Neural-network predictions for known or invented materials (not simulated directly)

[ML-DFT-PBEsol] Bi₂Ir₂TiZr in Pm: estimated band-gap energy = 0.44 eV
[ML-r2SCAN with HSE06's shift] amorphous As46Ag5Se49 (remark: a learned potential made the glass; this method failed a lab check): estimated optical band gap Eg from the Tauc plot = 1.20 eV
[ML-DFT-r2SCAN] CaCdGe2Se4 in I-4: mean κ_lat at room temperature with no phonon–isotope scattering (r2SCAN phonon BTE) = 0.73 W/(m K)
[ML-r2SCAN with HSE06 band edges] Nb₂MgCa₃O₉ in P-3m1, Nb vacancy defect (remark: further charges may be stable): acceptor ionization energy (0/1-) = 1.76 eV